Surrogate-model predictions

ML-r2SCAN+rVV10 gives P63/mmc C(0001) on C2/m Zn2V2O7(110) (remark: this method failed a lab check: work of separation) a work of separation W_sep of 0.28 J/m^2.
ML-r2SCAN+rVV10 gives the LiF(001)–Ga(010) interface (remark: this method failed a lab check: a work of adhesion's change between two substrates) a work of separation W_sep of 0.23 J/m^2.
ML-r2SCAN+rVV10 predicts that B2 PrHg(100) deposited on cubic LaS(100) has a work of separation W_sep of 1.24 J/m^2.
ML-r2SCAN+rVV10 gives tetragonal VNi3(001) deposited on orthorhombic HfSi2(010) a work of separation W_sep of 5.95 J/m^2.
ML-r2SCAN+rVV10 gives tetragonal TiAl(110) deposited on inverse perovskite Ti3InN(110) a work of separation W_sep of 3.23 J/m^2.
ML-r2SCAN+rVV10 predicts that orthorhombic Pd3S(111) deposited on cubic ScPt(110) has a work of separation W_sep of 3.2 J/m^2.
ML-r2SCAN+rVV10 gives trigonal Ta2C(0001) deposited on 3C-Ag(111) a work of separation W_sep of 3.34 J/m^2.
ML-r2SCAN+rVV10 gives orthorhombic YGe(010) deposited on body-centered cubic Mo(111) a work of separation W_sep of 3.08 J/m^2.
ML-r2SCAN+rVV10 gives body-centered cubic Ta(111) deposited on trigonal TiSe2(0001) a work of separation W_sep of 2.29 J/m^2.
ML-r2SCAN+rVV10 predicts that tetragonal Y2BiO2(001) deposited on trigonal SnS2(0001) (remark: this method failed a lab check: work of separation) has a work of separation W_sep of 2.83 J/m^2.
ML-r2SCAN+rVV10 gives P63/mmc Er(0001) on P6/mmm ScB2(0001) a work of separation W_sep of 4.69 J/m^2.
ML-r2SCAN+rVV10 gives cubic Sc3InN(100) deposited on tetragonal PdHg(110) a work of separation W_sep of 2.66 J/m^2.
ML-r2SCAN+rVV10 gives R-3c Ni3C(10-14) on C2/m NbAs2(10-1) a work of separation W_sep of 3.1 J/m^2.
ML-r2SCAN+rVV10 predicts that Pm-3m SrHg(100) on F-43m BeS(100) (remark: this method failed a lab check: work of separation) has a work of separation W_sep of 1.44 J/m^2.
ML-r2SCAN+rVV10 predicts that hexagonal Zr(0001) deposited on bcc Cs(111) has a work of separation W_sep of 0.7 J/m^2.
ML-r2SCAN+rVV10 predicts that tetragonal Sn(110) deposited on zircon-type HfSiO4(100) (remark: this method failed a lab check: work of separation) has a work of separation W_sep of 0.58 J/m^2.
ML-r2SCAN+rVV10 predicts that L12 ScRh3(100) deposited on monoclinic Y2MoO6(100) (remark: this method failed a lab check: work of separation) has a work of separation W_sep of 2.18 J/m^2.
ML-r2SCAN+rVV10 gives orthorhombic CsCuO(010) deposited on M-GdNbO4(110) a work of separation W_sep of 1.37 J/m^2.
ML-r2SCAN+rVV10 predicts that R-3c Al2O3(0001) on P63/mmc CaIn2P2(0001) has a work of separation W_sep of 1.12 J/m^2.
ML-r2SCAN+rVV10 predicts that B2 NdZn(111) deposited on Cu3Au-type VIr3(111) has a work of separation W_sep of 3.67 J/m^2.
ML-r2SCAN+rVV10 predicts that I4/mmm TiAl3(112) on I41md TaP(001) has a work of separation W_sep of 4.4 J/m^2.
ML-r2SCAN+rVV10 gives chalcopyrite CaGeN2(001) deposited on tetragonal CaO2(001) a work of separation W_sep of 0.92 J/m^2.
ML-r2SCAN+rVV10 gives I-42d AgAlSe2(101) on P63/mmc InSe(0001) a work of separation W_sep of 0.2 J/m^2.
ML-r2SCAN+rVV10 gives rhombohedral CdCl2(0001) deposited on CaFe2O4-type SrY2O4(001) a work of separation W_sep of 0.59 J/m^2.
ML-r2SCAN+rVV10 predicts that hexagonal NbN(10-10) deposited on orthorhombic NbB(001) has a work of separation W_sep of 3.49 J/m^2.
ML-r2SCAN+rVV10 predicts that hexagonal Tm(0001) deposited on ζ-Fe2N-type W2C(101) has a work of separation W_sep of 4.3 J/m^2.
ML-r2SCAN+rVV10 gives trigonal HfTe2(0001) deposited on tetragonal NbP(101) a work of separation W_sep of 0.56 J/m^2.
ML-r2SCAN+rVV10 predicts that rock-salt ThGe(100) deposited on tetragonal MoO2(001) has a work of separation W_sep of 1.97 J/m^2.
ML-r2SCAN+rVV10 gives tetragonal CuAl2(101) deposited on orthorhombic BaCO3(001) (remark: this method failed a lab check: work of separation) a work of separation W_sep of 0.49 J/m^2.
ML-r2SCAN+rVV10 gives P-6m2 WC(10-10) on Fm-3m HfO2(110) (remark: this method failed a lab check: work of separation) a work of separation W_sep of 1.55 J/m^2.
ML-r2SCAN+rVV10 predicts that cubic CdS(110) deposited on tetragonal ZnF2(110) has a work of separation W_sep of 0.4 J/m^2.
ML-r2SCAN+rVV10 predicts that P63/mmc Ru(10-11) on P63/mmc Mg(10-10) has a work of separation W_sep of 3.05 J/m^2.